The following values are all machine-learning estimates of the named functional's results, rather than calculations or measurements. Some random noise has been added.

According to estimated HSE06, the stepwise interstitial binding energy for diamond cubic Si (Fd-3m) containing an extra Pt atom between lattice sites attached to a vacancy with three Bi on neighbouring lattice sites (remark: all defects neutral) equals 1.1 eV.
Checked the estimated r2SCAN best-site segregation energy for an extra N atom between lattice sites at the boundary between Si(110) and a film of BaGe6 (relaxed from COD 4341768) (remark: an idealized interface) and got -1.60 eV.
If estimated r2SCAN is used for the Na_i defect where amorphous Al0.6Hf0.4O1.7 meets SiGe(001) (remark: an idealized interface; a learned potential made the glass), the resulting interfacial dopant segregation energy is -2.84 eV.
In this work, the relaxed adhesion energy (work per area to split the interface, minimized over which surface keeps the impurity) for a film of CuZn(110) on Co2Si-structured Ni2Si(210) with 4.0 F atoms per square nanometre at the interface (remark: not checked against measurements) at the estimated r2SCAN level is 1.5 J m⁻².
When Al(111) bonded to rock salt-structured HfC(110) with P at 0.64 monolayer coverage in between (remark: this method has passed no lab check, and failed one on pairs that react) is treated with estimated r2SCAN+rVV10, the interfacial work of separation (both surfaces relaxed, impurity retained by the one that binds it more strongly) is 1.5 J m⁻².
For Hf at an interstitial site at an interface site in the PtGe/Si(111) stack (remark: an idealized interface), the estimated r2SCAN energy of segregation (dopant at the optimal interface site minus dopant in the semiconductor) is about -2.70 eV.
For Na at an interstitial site adjacent to H at an interstitial site in alpha-Al2O3, the binding energy (positive if they attract) (between neutral defects) at the estimated HSE06 level of theory is 0.50 eV.
For CuPd(110) bonded to β-YF3-structured YF3(001) with 5.7 atoms of B per square nanometre in between (remark: this method failed a lab check: a work of adhesion's change between two substrates), the relaxed separation work at the estimated r2SCAN+rVV10 level of theory is 0.82 J m⁻².
The best-site segregation energy (interface minus semiconductor interior) for an interface between V (bcc) and Si(110) containing one Cr atom in an interstitial position (remark: an idealized interface), according to estimated r2SCAN, is -2.5 eV.
Within the estimated HSE06 approximation, the complex binding energy (neutral defects, energy released on pairing) for Zr on Ge's site next to interstitial Nb in diamond-cubic Ge (Fd-3m) takes the value 1.5 eV.
The estimated HSE06 Eb (neutral defects, positive means attraction) for a vacancy of Ca next to O on F's site in CaF2 (Fm-3m) is about 0.17 eV.
Modelling molybdenum at the calcium position complexed with tellurium at the fluorine position in cubic CaF₂ with estimated HSE06, one finds that the pair binding energy for neutral defects (energy released on pairing) is 6.3 eV.
The estimated r2SCAN value of the work of separation after relaxation for the Cr(110)/fluorite-structured ThO2(110) stack with 3.0e14 C atoms per square centimetre between the layers (remark: not checked against measurements) is 0.70 J m⁻².
[estimated HSE06] The pair binding strength (energy by which the neutral pair lies below its separate neutral constituents) for one Cd atom in place of a host W atom paired with a single W vacancy at nearest-neighbour distance in ML WSe2 is 0.75 eV.
Estimated HSE06 binding energy (positive if they attract) (between neutral defects) for Fe on Ge's site next to In on Ge's site in diamond-cubic Ge (Fd-3m): 0.2 eV.
